Machine-learning estimates, not calculations

Task: estimate the estimated DFT-HSE06 result for Au on Si's site next to interstitial N in 3C-SiC (F-43m).
Answer: binding energy Eb (positive if bound) for (Au_Si–N_i)× from Au_Si′ + N_i• 1.98 eV

Task: estimate the ML-predicted DFT-HSE06 result for the complex formed by a H interstitial and a Ba atom occupying an In lattice site in CuAu-I ordered InGaAs2 (P-4m2) (ordered alloy).
Answer: binding energy Eb (positive if bound) for neutral pair from neutral constituents 1.28 eV

Q: What does ML-predicted DFT-HSE06 give for the complex formed by a Sr atom occupying an In lattice site and a Ga atom occupying a P lattice site in InP?
A: The binding energy Eb (positive if bound) for (Ga_P–Sr_In)× from Ga_P• + Sr_In′ is 0.71 eV.

Q: What does surrogate DFT-HSE06 give for the complex formed by a N interstitial and a Sr atom occupying an Y lattice site in cubic Y2O3 (remark: shallow levels aren't counted)?
A: The (3-/4-) transition level below the conduction band is 0.96 eV.